Learned estimates of DFT results for real and hypothetical materials:

| formula | theory | remark | result |
|---|---|---|---|
| ZnSe0.625Te0.375/MgSe (substrate: ZnTe(001)) | ML-HSE06 with spin–orbit coupling | this method failed a lab check | band offset CBM(MgSe) − CBM(ZnSe0.625Te0.375) 0.42 eV |
| ZnS0.625Te0.375/AlAs0.375P0.625 (substrate: GaAs(001)) | ML-HSE06 with spin–orbit coupling | this method failed a lab check | band offset CBM(AlAs0.375P0.625) − CBM(ZnS0.625Te0.375) -0.30 eV |
| In0.75Ga0.25P/In0.5625Al0.25Ga0.1875As0.8125P0.1875 (substrate: GaAs(001)) | ML-HSE06 with spin–orbit coupling | this method failed a lab check | band offset CBM(In0.5625Al0.25Ga0.1875As0.8125P0.1875) − CBM(In0.75Ga0.25P) -0.03 eV |
| Cd0.25Mg0.75S0.3125Se0.6875/In0.0625Al0.9375As0.4375Sb0.5625 (substrate: InAs(001)) | ML-HSE06 with spin–orbit coupling | this method failed a lab check | band offset CBM(In0.0625Al0.9375As0.4375Sb0.5625) − CBM(Cd0.25Mg0.75S0.3125Se0.6875) 0.35 eV |
| In0.75Ga0.25As0.5625Sb0.4375/Al0.125Ga0.875As0.375Sb0.625 (substrate: GaAs0.375Sb0.625(001)) | ML-HSE06 with spin–orbit coupling | this method failed a lab check | band offset CBM(Al0.125Ga0.875As0.375Sb0.625) − CBM(In0.75Ga0.25As0.5625Sb0.4375) 0.47 eV |
| Si0.46875Ge0.53125/Si0.84375Ge0.15625 (substrate: Si(110)) | ML-HSE06 with spin–orbit coupling | this method failed a lab check | band offset CBM(Si0.84375Ge0.15625) − CBM(Si0.46875Ge0.53125) -0.08 eV |
| In0.9375Ga0.0625As/In0.3125Al0.6875Sb on GaSb(001) | ML-HSE06 with spin–orbit coupling | this method failed a lab check | band offset CBM(In0.3125Al0.6875Sb) − CBM(In0.9375Ga0.0625As) 1.40 eV |
| In0.6875Ga0.3125As/In0.125Ga0.875As (substrate: Al0.4375Ga0.5625As(110)) | ML-HSE06 with spin–orbit coupling | this method failed a lab check | band offset CBM(In0.125Ga0.875As) − CBM(In0.6875Ga0.3125As) 0.32 eV |
| Zn0.3125Cd0.6875Se/In0.375Ga0.625As0.875Sb0.125 (substrate: InP(001)) | ML-HSE06 with spin–orbit coupling | this method failed a lab check | band offset CBM(In0.375Ga0.625As0.875Sb0.125) − CBM(Zn0.3125Cd0.6875Se) -0.10 eV |
| Al0.8125Ga0.1875Sb/In0.5Ga0.5As0.875P0.125 (substrate: In0.875Al0.125P(001)) | ML-HSE06 with spin–orbit coupling | this method failed a lab check | band offset CBM(In0.5Ga0.5As0.875P0.125) − CBM(Al0.8125Ga0.1875Sb) -0.67 eV |
| GaAs/Al0.3125Ga0.6875As0.9375Sb0.0625 (substrate: Si0.25Ge0.75(110)) | ML-HSE06 with spin–orbit coupling | this method failed a lab check | band offset CBM(Al0.3125Ga0.6875As0.9375Sb0.0625) − CBM(GaAs) 0.18 eV |
| AlP/GaAs0.5P0.5 (substrate: In0.0625Ga0.9375P(001)) | ML-HSE06 with spin–orbit coupling | this method failed a lab check | band offset CBM(GaAs0.5P0.5) − CBM(AlP) 0.64 eV |